Values estimated by a neural network for known or invented materials:

- Cs3 O5 Re1 (space group C2, No. 5), (001) surface plane: ML-DFT (r2SCAN) ionisation energy 3.58 eV
- Bi1 H1 Sr1 Zn1 (space group P3m1, No. 156), (11-20) surface plane: ML-DFT (r2SCAN) ionisation energy 4.11 eV